1. SrY4Au5 in No. 180: ML-r2SCAN ε_2 at 5 eV excluding the intraband (Drude) term 6.48